HfPtSi3 in I4mm was studied in ML-PBEsol + spin-orbit coupling, where its electrical resistivity at 300 K equals 33.7 μΩ cm.
InSc₄Te₃ in P6₃/mmc was studied in ML-r²SCAN, where its electrical resistivity at 300 K equals 53 μΩ cm.
CrCo₃ in P6̄m2 was studied in ML-GGA-PBEsol, where its electrical resistivity at 300 K equals 14.6 μΩ cm.
Within ML-GGA-PBEsol, Ta₂Lu₉EuS₁₈ in Fm3̄m is found to have an electrical resistivity at 300 K of 102 μΩ cm.
Within ML-r²SCAN, O2PdCu3 in Fmmm is found to have an electrical resistivity at 300 K of 28.2 μΩ cm.
LiCoP in P4/nmm was studied in ML-GGA-PBEsol, where its electrical resistivity at 300 K equals 20.9 μΩ cm.
Within ML-r²SCAN, Fe₅CdZr₄N₄ in Imm2 is found to have an electrical resistivity at 300 K of 74 μΩ cm.
Within ML-GGA-PBEsol, Pt₅Mn₃ in Cmmm is found to have an electrical resistivity at 300 K of 12.6 μΩ cm.
PbFe₃Ge in R3̄m was studied in ML-r²SCAN, where its electrical resistivity at 300 K equals 38.2 μΩ cm.
Within ML-r²SCAN, Zn₁₂Nd in I4/mmm is found to have an electrical resistivity at 300 K of 10.9 μΩ cm.
Within ML-GGA-PBEsol, Bi₂SnIn₇ in P1̄ is found to have an electrical resistivity at 300 K of 33.9 μΩ cm.
Within ML-r²SCAN, Mo₇Zn₂TiZr₂ in Pm is found to have an electrical resistivity at 300 K of 38.9 μΩ cm.
Within ML-r²SCAN, La3As2P3Pd8 in I4/mmm is found to have an electrical resistivity at 300 K of 45.8 μΩ cm.
Within ML-GGA-PBEsol, Ni5Te3 in P4/mmm is found to have an electrical resistivity at 300 K of 24.7 μΩ cm.
Ni₂CuZn₈YBa₃ in Cmmm was studied in ML-r²SCAN, where its electrical resistivity at 300 K equals 55 μΩ cm.
Within ML-GGA-PBEsol, Ir₃Ni₁₄Cu₂Co₃Ca₂ in Fm3̄m is found to have an electrical resistivity at 300 K of 25.6 μΩ cm.
Within ML-r²SCAN, NaLaSb₂ in C2/m is found to have an electrical resistivity at 300 K of 82 μΩ cm.
Within ML-r²SCAN, YRuB in C2/c is found to have an electrical resistivity at 300 K of 80 μΩ cm.
Fe₂VZrHfB₉ in I4̄m2 was studied in ML-r²SCAN, where its electrical resistivity at 300 K equals 24.2 μΩ cm.
Within ML-GGA-PBEsol, Li₃Eu in Pm3̄m is found to have an electrical resistivity at 300 K of 26.6 μΩ cm.
ScPd2Ga in Fm-3m was studied in ML-r²SCAN, where its electrical resistivity at 300 K equals 27.0 μΩ cm.
Within ML-r²SCAN, BaMg5Zr2 in Immm is found to have an electrical resistivity at 300 K of 62 μΩ cm.
GaNb₂N in P6₃/mmc was studied in ML-r²SCAN, where its electrical resistivity at 300 K equals 29.4 μΩ cm.
Pt₂La in Fd3̄m was studied in ML-r²SCAN, where its electrical resistivity at 300 K equals 30.2 μΩ cm.